* a-Al$_{18}$La$_{13.5}$Ta$_{6}$O$_{62.4}$: ML-r²SCAN (remark: a learned potential made the glass) estimated band gap including tail states 4.18 eV
* amorphous Te52As7Se41: ML-r2SCAN+D3 (remark: a learned potential made the glass) estimated electronic gap not counting tail states 1.05 eV